formula & symmetry & theory & remark & result \\
\hline
ZrMg3Ni & P21/m & ML-r2SCAN & probably metallic, and in good metals electrons carry most of the heat & κ$_{ph}$,min 0.83 W/m·K \\
BaWO$_{4}$(101) (scheelite structure)–Ti(0001) interface & - & ML-r2SCAN+rVV10 & - & interfacial separation 1.7 angstrom \\